Rough figures, taken from calculations and perturbed at random

The +3 state of Mn_i in bixbyite In2O3 (unpaired electrons: 4) was studied in approximate r2SCAN (remark: r2SCAN's barrier changed by +0.40 eV from the smaller supercell to the larger, so it may not be converged in the cell's size), where its migration enthalpy (in all three dimensions) equals 0.77 eV.

Within approximate r2SCAN, vacancy-mediated Ta diffusion in Ti [P63/mmc] (hcp, on Ti's site, paired with a vacancy of Ti) is found to have a diffusion barrier (in all three dimensions) of 0.27 eV.